Estimates, from a fitted model

# ML-estimated tensile modulus [gigapascals]; ML-estimated enthalpy of formation [eV/atom]; ML-estimated Debye temperature [K]; ML-estimated volume per atom [Å³]
MnMgSb, 64 -0.33 251 21.3
Ti0.54Ta0.22V0.2328Ru0.0072C, 480 -0.81 753 10.25
P2_1/c C0.58N1.42S2O, 15 0.08 211 17.53
SiCu, 160 -0.04 431 14.02
Co1.8Cu0.2Zn11, 140 -0.11 353 13.92
Yb2Dy2Lu2Si6O21, 190 -3.53 477 12.65
Ta0.93Mn2.07, 250 -0.15 373 13.30
Lu3TaS7, 100 -1.87 272 20.3